Estimates, from a fitted model

For each compound: ML-estimated elastic constant C44 [GPa]; ML-estimated Debye temperature [kelvins]
AlFeNi: 78 429
Cu1.824Ni0.096N0.12O0.96: 21 236
rhombohedral La₃Pt₂ (R-3, No. 148): 18 143
Fe₀.₁₆Ni₀.₈₄: 120 452
Li₀.₇₅Rb₀.₂₅O₂: 9 332
Mg₀.₈₁Fe₀.₁₉O: 120 794
MgPd₁₃: 78 280
hexagonal Re₀.₃Ru₀.₇ (P6₃/mmc, No. 194): 190 496
CrCoNi0.25Al0.75: 110 488
SrMnF4: 28 356